Estimates, from a fitted model

Columns: ML-estimated electrical resistivity [microhm-centimetres]; ML-estimated Youngs modulus [gigapascals]; ML-estimated coefficient of linear thermal expansion [10⁻⁶ K⁻¹]; ML-estimated volume per atom V₀ [Å³]
Gd₂CoAl₄Ge₂, 63, 126, 12.1, 18.79
Zn3In2, 11.9, 55, 25.4, 19.54
Pd₀.₀₄Sc₀.₉₆As, 74, 138, 11.6, 20.2
YAuBi, 77, 92, 13.3, 25.2
YNi₅As₃, 114, 169, 13.1, 14.06
Eu5Ni2As5O, 252, 82, 16.4, 22.6
NaNi₆Si₆ (P6/mmm), 28.7, 209, 12.1, 12.58
CeNiSn₄, 51, 94, 15.5, 23.2